None of the values below was calculated or measured; each is a machine-learned estimate of what the named method would yield. Some random noise has been added.

The ML-estimated DFT-HSE06 pairing energy (energy cost of separating the pair) for neutral defects for a substitutional boron impurity adjacent to a substitutional sodium impurity in diamond-cubic germanium (Fd-3m) is about 0.73 eV.
In the ML-estimated DFT-r2SCAN description of Sn (100)/W-terminated WC (0001) with Mg at a coverage of 1.00 ML between film and substrate (remark: not checked against measurements), the relaxed film-substrate work of separation is 1.5 J m⁻².
ML-estimated r2SCAN+rVV10 | Y (0001) on Ta-terminated Ta2B (001) with H impurities at 8.2e14 cm⁻² trapped beneath the film (remark: this method has passed no lab check, and failed one on pairs that react) | relaxed film-substrate work of separation | 2.6 J m⁻²
Density functional theory with ML-estimated DFT-r2SCAN puts the film-substrate work of separation (including relaxation, with the impurity remaining on the surface where it is more stable) for Ag (111) in contact with TiN (110) across an interface containing H at a dose of 7.3e14 cm^-2 (remark: not checked against measurements) at 0.9 J m⁻².
If ML-estimated DFT-HSE06 is used for the defect in diamond-cubic germanium (Fd-3m, No. 227) made by adding an extra H atom between lattice sites to a cluster of two In substituted next to a vacancy, the resulting interstitial trapping energy (energy before capture minus energy after, neutral charge states throughout) is 1.89 eV.
The predicted work of separation (relaxed, with the impurity staying on whichever surface gives the lower energy) for the In (101)-on-VC (001) interface carrying B at a coverage of 0.89 ML (remark: this method has passed no lab check, and failed one on pairs that react), using ML-estimated r2SCAN+rVV10, is 1.44 J m⁻².
The ML-estimated DFT-r2SCAN value of the work of separation (relaxed separated slabs minus the joined interface, per unit area, with the impurity on its preferred side) for an interface holding 0.62 ML of C between Pd (001) and NbN (001) (remark: not checked against measurements) is 1.0 J m⁻².
For the dopant segregation energy (best interface site relative to the semiconductor interior, negative if the interface is preferred) of an extra Na atom between lattice sites at the buried interface of Zr2Rh-covered Ge (111) (remark: an idealized interface), ML-estimated DFT-r2SCAN yields about -1.3 eV.
